Formula; Space group; Functional; Smallest eigenvalue of the unscreened plasma frequency tensor [eV]
tetragonal Ca2IrPd3Ge4; P-4m2; ML-DFT (r2SCAN); 2.54
tetragonal SrZr2Rh3; P4/mmm; ML-DFT (r2SCAN); 3.33
orthorhombic Nb15In8Bi2Pb2; Amm2; ML-r2SCAN+rVV10; 1.67
monoclinic Sc4PTe2Ni; P2/m; ML-DFT (r2SCAN); 1.96
tetragonal Y2ClNi4Ga3; P-4m2; ML-DFT (r2SCAN); 2.75
Li2La3InGa3Pd6; P4/nmm; ML-DFT (r2SCAN); 2.81
tetragonal Mg2Ru3Sr; P4/mmm; ML-DFT (r2SCAN); 2.08
BaIrZn; P-62m; ML-DFT (r2SCAN); 2.25
Ti3ZnCd2; Fm-3m; ML-DFT (r2SCAN); 2.43
tetragonal Ta5WRu4; P4/mmm; ML-DFT (r2SCAN); 2.77
monoclinic Ba2Sr2Ga5Ag6; C2/m; ML-DFT (r2SCAN); 2.56
trigonal Y3Cu5Si3Ge3Rh3; P3m1; ML-DFT (r2SCAN); 2.72